Estimates for ideal, clean interfaces

- orthorhombic RuAs2(010)/rhombohedral KDyS2(0001): ML-estimated r²SCAN+rVV10 work of separation per unit area 0.24 J/m^2
- MgCu2-type NdPt2(100)/orthorhombic SrBi2Ta2O9(100): ML-estimated r²SCAN+rVV10 (remark: this method failed a lab check: work of separation) work of separation per unit area 2.97 J/m^2
- orthorhombic CaTi2O4(010)/rhombohedral LiPb(11-20): ML-estimated r²SCAN+rVV10 work of separation per unit area 1.28 J/m^2
- Fd-3m ScNi2(110) on I4/mcm KInTe2(110): ML-estimated r²SCAN+rVV10 (remark: this method failed a lab check: work of separation) work of separation per unit area 2.08 J/m^2